crystal, theory, remark, result
amorphous Ta₀.₅₂Ti₀.₃₂Al₀.₁₆O₂.₁₈, ML-HSE06 hybrid DFT, a learned potential made the glass, predicted gap with tail states 4.29 eV
amorphous Ge₀.₁₆Te₀.₀₆Se₀.₇₈, ML-HSE06 hybrid DFT, a learned potential made the glass, predicted gap without tail states 2.19 eV
amorphous Ga₀.₀₅Te₀.₁₁Se₀.₈₄, ML-r2SCAN+D3, a learned potential made the glass, predicted gap without tail states 1.32 eV
"amorphous SiZrOxNy (Si:Zr = 66:34, O:N = 71:29)", ML-r2SCAN meta-GGA, a learned potential made the glass, predicted gap with tail states 2.85 eV
amorphous Si32S68, ML-r2SCAN+D3, a learned potential made the glass, predicted gap without tail states 3.14 eV
amorphous Mg62Sb38 oxynitride with 12% N, ML-HSE06 hybrid DFT, a learned potential made the glass, predicted gap with tail states 3.36 eV
amorphous Ge₀.₂₇Si₀.₁₃Te₀.₆, ML-HSE06 hybrid DFT, a learned potential made the glass, predicted gap without tail states 1.37 eV
amorphous As28Se72, ML-r2SCAN+D3, a learned potential made the glass, predicted gap without tail states 1.62 eV
amorphous Se82Ti18 oxynitride with 32% N, ML-HSE06 hybrid DFT, a learned potential made the glass, predicted gap with tail states 2.93 eV
amorphous Al₀.₈₉Mg₀.₁₁O₁.₄₄₅, ML-r2SCAN meta-GGA, a learned potential made the glass, predicted gap with tail states 3.98 eV
amorphous Ga₀.₂₃Ge₀.₁₆As₀.₂₂Te₀.₀₇S₀.₃₂, ML-r2SCAN+D3, a learned potential made the glass, predicted gap without tail states 1.63 eV
amorphous As₀.₄₄Te₀.₀₇Se₀.₄₉, ML-r2SCAN+D3, a learned potential made the glass, predicted gap without tail states 1.55 eV
amorphous As₀.₂₆Te₀.₅₈Se₀.₁₆, ML-r2SCAN+D3, a learned potential made the glass, predicted gap without tail states 1.03 eV
amorphous Ga₀.₁₃As₀.₁₃Se₀.₇₄, ML-HSE06 hybrid DFT, a learned potential made the glass, predicted gap without tail states 1.92 eV
amorphous Si₀.₅₅Ti₀.₃₁Sr₀.₁₄O₁.₈₆, ML-r2SCAN meta-GGA, a learned potential made the glass, predicted gap with tail states 3.29 eV
amorphous Sb87Sr13 oxide, ML-HSE06 hybrid DFT, a learned potential made the glass, predicted gap with tail states 3.52 eV